Formula & Space group & Theory & ε2 at 1.5 eV excluding the intraband (Drude) term \\
\hline
Hf6AlFe21Co6Ir5 & Pmma & ML-r2SCAN & 30.9 \\